Estimates, from a fitted model

Table. ML-estimated static dielectric constant.
K₃AsS₃: 7.6
MgGeP₂: 10.8
DyI₃O₉: 12.3
Ba₃Ge₂In₆O₁₆: 13.4
YVS₄ (yttrium vanadium sulfide): 12.1
Ca₀.₈Sr₀.₂TiGeO₅: 53
BFe₃WO₉: 20.8
Cu2SnO4: 11.9
ScFe₂NbO₆ (scandium iron niobium oxide): 21.3
Eu₂BN₂Cl: 9.6
Zn₂O (zinc oxide): 11.3
Rb₂SrV₄O₁₂ (rubidium strontium vanadium oxide): 9.4
Ag0.4Na0.6I: 7.5
NdSiTaO₆: 24.8
NiW₀.₀₁Te₀.₉₉MoO₆: 12.9
Nb3NdO12Sr3 (R-3): 33.3